formula, symmetry, case, functional, result
monoclinic FLiMnMoO4, Cc, at a temperature of 300 K, ML-r2SCAN, lattice thermal conductivity κ_pure of isotopically pure material 2.09 W/(m K)
tetragonal As2Be2Sr, I4/mcm, at a temperature of 300 K, ML-r2SCAN, lattice thermal conductivity κ_pure of isotopically pure material 7.0 W/(m K)
monoclinic CuO6PtSr3, C2/c, at a temperature of 300 K, ML-r2SCAN, lattice thermal conductivity κ_pure of isotopically pure material 5.4 W/(m K)
trigonal BaBi2O12Pu2Ra, P-31c, at a temperature of 300 K, ML-r2SCAN, lattice thermal conductivity κ_pure of isotopically pure material 1.85 W/(m K)
monoclinic As3O8Tl, C2/m, at a temperature of 300 K, ML-r2SCAN, lattice thermal conductivity κ_pure of isotopically pure material 1.04 W/(m K)
tetragonal MgIn2Te4 (magnesium indium telluride), I-4, at a temperature of 300 K, ML-r²SCAN+rVV10, lattice thermal conductivity κ_pure of isotopically pure material 3.09 W/(m K)
tetragonal AgAuSiTe4Zn, I-4, temperature: 300, ML-r2SCAN, direction-averaged phonon thermal conductivity of the isotopically pure crystal at 300 K from the Boltzmann transport equation with r2SCAN 0.47 W/(m K)
tetragonal Be2P4SiSn, I-4, at a temperature of 300 K, ML-r2SCAN, lattice thermal conductivity κ_pure of isotopically pure material 48 W/(m K)